Machine-learning estimates, not calculations

1. sphalerite-type cadmium(II) telluride, Y_Cd-Be_Cd: estimated HSE06 binding energy (positive if they attract) (Fermi level at the conduction band's bottom) 0.11 eV
2. 4H-carborundum, Te_Si-Ga_Si: ML-estimated HSE06 (remark: shallow levels aren't counted) transition level above valence band (+1/0) 2.68 eV
3. zinc blende gallium monophosphide, interstitial W (Wᵢ) diffusion, q = 0: surrogate r²SCAN migration barrier 1.11 eV
4. ZB indium monophosphide, V_P-W_In: surrogate HSE06 binding energy (positive if they attract) (W_In(0) + v_P(-1) → W_In–v_P(-1)) 1.25 eV
5. m-hafnium dioxide, Ti_Hf-Br_O: ML-HSE06 binding energy (positive if they attract) (Br_O(+3) + Ti_Hf(0) → Br_O–Ti_Hf(+3)) 0.74 eV
6. α-aluminium oxide [R3̄c, rhombohedral], Oᵢ-Be_Al: ML-HSE06 binding energy (positive if they attract) (Be_Al(-1) + O_i(+1) → Be_Al–O_i(0)) 1.55 eV
7. CuAu-I ordered In₀.₅Ga₀.₅As, Gaᵢ-Ca_Ga, chemically ordered alloy: estimated HSE06 binding energy (positive if they attract) (Ca_Ga(-1) + Ga_i(+1) → Ca_Ga–Ga_i(0)) 0.61 eV
8. diamond-cubic elemental silicon, vacancy-mediated vanadium diffusion on the Si sublattice, q = 0: surrogate HSE06 migration barrier 1.75 eV